Within ML-r²SCAN, one copper and one gold atom with their lattice sites swapped in Cu2AuGeSe4 (space group #31) (charge: 0) is found to have an energy to exchange two nearby atoms of 0.13 eV. One platinum and one manganese atom with their lattice sites swapped in Hf2MnPt (space group #123) (charge: 0) was studied in ML-r²SCAN, where its energy to exchange two nearby atoms equals 0.43 eV. Within ML-r²SCAN, one scandium and one zinc atom with their lattice sites swapped in Sc3ZnB (space group #221) (charge: 0) is found to have an energy to exchange two nearby atoms of 2.07 eV. One gallium and one strontium atom with their lattice sites swapped in strontium thiogallate (SrGa2S4) (space group #66) (charge: 0) was studied in ML-r²SCAN, where its energy to exchange two nearby atoms equals 4.18 eV. One sodium and one cadmium atom with their lattice sites swapped in Na2ZnCd3Ga2S8 (space group #31) (charge: 0) was studied in ML-r²SCAN, where its energy to exchange two nearby atoms equals 0.53 eV. Within ML-r²SCAN, one manganese and one tungsten atom with their lattice sites swapped in WMn2B4 (space group #71) (charge: 0) is found to have an energy to exchange two nearby atoms of 0.60 eV. One germanium and one lithium atom with their lattice sites swapped in Li2GeTeO6 (space group #146) (charge: 0) was studied in ML-r²SCAN, where its energy to exchange two nearby atoms equals 3.41 eV. One gallium and one platinum atom with their lattice sites swapped in SrCrGa3Pt9 (space group #62) (charge: 0) was studied in ML-r²SCAN, where its energy to exchange two nearby atoms equals 0.96 eV. Within ML-r2SCAN+U, Co and Ba on each other's sites in BaCo2GeO6 (space group Cmcm) (charge: 0) is found to have an energy to exchange two nearby atoms of 6.04 eV. Within ML-r2SCAN+rVV10, one bismuth and one magnesium atom with their lattice sites swapped in Sr3MgBi5 (space group #193) (charge: 0) is found to have an energy to exchange two nearby atoms of 1.19 eV. One tin and one rubidium atom with their lattice sites swapped in Rb2SnCl4F2 (space group #12) (charge: 0) was studied in ML-r²SCAN, where its energy to exchange two nearby atoms equals 3.28 eV. Fe and Ge on each other's sites in Fe7Ge (space group P4/mmm) (charge: 0) was studied in ML-r²SCAN, where its energy to exchange two nearby atoms equals -0.03 eV.